Calculated results with some random noise added

Compound	Symmetry	Case	Theory	Remark	Result
c-BN	-	Mg on B's site next to a vacancy of B	approximate HSE06	Mg_B–v_B can rearrange into a lower defect	binding energy of the -2 complex -0.27 eV
wurtzite AlN	-	nearest-neighbor pair of O substituting for N and a Mg atom occupying an Al site	approximate HSE06	-	transition level above valence band (+1/0) 0.34 eV
ZrO2	-	interstitial Mn atom in charge state +3, monoclinic, unpaired electrons: 4	approximate r2SCAN	-	migration enthalpy (along [1 0 1]) 2.54 eV
wurtzite ZnO	P63mc	nearest-neighbor pair of N on the O site and Ag substituting for Zn	approximate HSE06	-	complex binding energy, Ag_Zn(-1) + N_O(0) → Ag_Zn–N_O(-1) 1.01 eV
4H-SiC	-	B_Si substitution paired with substitutional Ge on the Si sublattice	approximate HSE06	-	position of the 0/-1 level above the VBM 0.23 eV
cubic CdTe	-	As on Te's site next to Ga on Cd's site	approximate HSE06	-	binding energy associated with As_Te(-1) + Ga_Cd(+1) → As_Te–Ga_Cd(0) 0.46 eV
α-Al2O3	-	Cl-on-O substitution in the first coordination shell of interstitial O	approximate HSE06	Cl_O–O_i(+5) can rearrange into a lower defect; Cl_O–O_i(+5) has rearranged away from the named sites; Cl_O–O_i(+5) may not be converged; the host may rearrange around O_i(+2)	binding energy of the +5 complex -0.13 eV
HfO2	Pca21	nearest-neighbour pair of a vacant O site and a single Sr atom replacing Hf	approximate HSE06	-	transition level above valence band (0/-1) 4.55 eV
diamond	-	one C atom in an interstitial position and substitutional Al on the C site side by side	approximate HSE06	the host may rearrange around Al_C–C_i(-3)	-2/-3 charge-state transition energy above the VBM 4.53 eV
wurtzite GaN	-	Ca-on-Ga substitution with an interstitial Ga atom as its nearest neighbour	approximate HSE06	-	pair binding energy at total charge 0 1.08 eV
Y2O3	-	interstitial Sb carrying total charge -1, bixbyite	approximate r2SCAN	-	migration barrier (in all three dimensions) 1.59 eV
α-quartz SiO2	-	C substituting for O with a single Mg atom replacing Si as its nearest neighbour	approximate HSE06	C_O–Mg_Si(-3) may not be converged; C_O–Mg_Si(-4) may not be converged	thermodynamic -3/-4 level above the valence band 7.68 eV